Learned estimates of DFT results:

* InFCuMg (F4̄3m, no. 216): ML-r2SCAN meta-GGA plasma energy ħω_p 5.9 eV
* CuAuCrO5 (Pnma), (121) surface: ML-r²SCAN+U IP 6.9 eV
* CdRu₂Ga₄SrO₁₂ (P1̄, no. 2): ML-r2SCAN meta-GGA elastic shear modulus 47 GPa
* F4̄3m BeS (110)/6H SiC (0001)B: ML-r²SCAN+rVV10 with HSE06 band edges valence band discontinuity ΔE_v (positive if higher in BeS) -0.3 eV
* CdSe/AlSb on a (001) Hg₀.₆₂₅Zn₀.₃₇₅Te substrate: ML-HSE06+SOC (remark: this method failed a lab check) conduction band discontinuity ΔE_c (positive if higher in AlSb) 1.2 eV
* La₆B₂Se₆S₃O₃ (P3m1, no. 156): ML-r2SCAN meta-GGA electron band mass 1.0 m_0
* Zr₅NbFe₄(001) surface (P4/mmm, no. 123): ML-r2SCAN meta-GGA surface energy 1.9 J/m^2
* AlGaN₂ (101̄0) contacted by Pt₃Sn: ML-r2SCAN meta-GGA energy per unit interface area 1.5 J/m^2